Estimated by a model fitted to DFT

NbN(10-10) [P-6m2]/HfO2(11-1) [P21/c] stack | ML-predicted r2SCAN+rVV10 (remark: this method failed a lab check: work of separation) | work of separation: 1.3 J/m²
HgIn(01-12) [R-3m]/VB2(10-12) [P6/mmm] stack | ML-predicted r2SCAN+rVV10 | work of separation: 2.38 J/m²